At the ML-HSE06, on the structure from r2SCAN+U level, LiRh(TeO3)2 (P3, #143) shows an optical permittivity ε_opt of 4.43.

According to ML-r2SCAN, InGaTe3 (Pmm2, #25) has an optical dielectric constant calculated with r2SCAN of 9.1.

According to ML-r2SCAN, La2CuSe4 (P2_1/c, #14) has an optical permittivity ε_opt of 8.9.

According to ML-HSE06, RuOI2 (Immm) has an optical permittivity ε_opt of 14.6.

At the ML-HSE06 level, Ba3ScSb3 (P2_1/c, #14) shows an optical permittivity ε_opt of 8.2.

According to ML-r2SCAN, Sb4Gd2S9 (P-42_1c, #114) has an optical dielectric constant calculated with r2SCAN of 9.5.

At the ML-r2SCAN level, Cu2Mn4WTe8 (P-42m, #111) shows an optical dielectric constant calculated with r2SCAN of 8.6.

At the ML-HSE06 level, C14H19N7 (P-1, #2) shows an optical permittivity ε_opt of 2.71.

At the ML-r2SCAN level, TiSn4Si3O12 (I-42d, #122) shows an optical dielectric constant calculated with r2SCAN of 3.97.

At the ML-r2SCAN level, SiGeTeSeS (P-1) shows an optical dielectric constant calculated with r2SCAN of 7.02.

At the ML-r2SCAN and r2SCAN+rVV10 level, Ba(BF4)2 (P3m1, #156) shows an optical permittivity ε_opt of 1.97.

At the ML-r2SCAN and r2SCAN+rVV10 level, ZnCdHgSe3 (P3m1) shows an optical permittivity ε_opt of 8.3.